Output of a DFT surrogate for real and hypothetical materials (not calculations):

SrLa2F8 in C2/m by ML-r2SCAN meta-GGA => hole effective mass 4.8 m₀
KMgInF6 in P21/c by ML-r2SCAN meta-GGA => hole effective mass 23.3 m₀
In3Cu5Bi2Sb2As3O25 in Pnma by ML-r2SCAN+rVV10 => hole effective mass 8.7 m₀
SrAg2SnSe4 in I222 by ML-r2SCAN meta-GGA => hole effective mass 0.34 m₀
tetragonal Li2CdBr4 in #82 by ML-r2SCAN+rVV10 => hole effective mass 2.65 m₀
Pb5CdO6 in C2/m by ML-r2SCAN+rVV10, averaged at 300 K => average hole effective mass 1.13 m₀
(C8H14N2)Cl2 in P-1 by ML-r2SCAN+rVV10 => hole effective mass 5.5 m₀
rhombohedral CsCeSeS in #160 by ML-r2SCAN+rVV10 => hole effective mass 40 m₀
Ac2EuBiO6 in P21 by ML-r2SCAN meta-GGA => hole effective mass 2.65 m₀
monoclinic NaTl3Cl6 in #14 by ML-r2SCAN+rVV10 => hole effective mass 2.51 m₀
monoclinic AlSbB2O6 in #15 by ML-r2SCAN+U => hole effective mass 2.70 m₀
SrAg2(CO3)2 in Pmmn by ML-r2SCAN+rVV10 => hole effective mass 2.28 m₀
monoclinic C10H13NO5 in #14 by ML-r2SCAN+rVV10 => hole effective mass 9.2 m₀
monoclinic AgZrAsO5 in #15 by ML-r2SCAN meta-GGA => hole effective mass 7.5 m₀
rhombohedral Ag2P4O11 in #167 by ML-r2SCAN meta-GGA => hole effective mass 12.3 m₀
Cs3FeF6 in Fm-3m by ML-r2SCAN+U => hole effective mass 14.4 m₀
orthorhombic ZnNiF4 in #65 by ML-r2SCAN+U => hole effective mass 3.6 m₀
orthorhombic CaAlF5 in #71 by ML-r2SCAN meta-GGA => hole effective mass 5.8 m₀
Li2NpPuS4 in P2/m by ML-r2SCAN meta-GGA => hole effective mass 1.06 m₀
rhombohedral TlSmN2 in #166 by ML-r2SCAN+rVV10, without spin-orbit coupling, averaged at 300 K, over all directions => average hole effective mass 0.66 m₀
triclinic SrCaPrSbO6 in #2 by ML-r2SCAN meta-GGA => hole effective mass 4.3 m₀
Mg2MoO5 in C2/m by ML-r2SCAN meta-GGA => hole effective mass 4.3 m₀
hexagonal BaCu(CO3)La2 in #189 by ML-r2SCAN meta-GGA => hole effective mass 1.40 m₀
KUF3 in Pnma by ML-r2SCAN meta-GGA => hole effective mass 9.8 m₀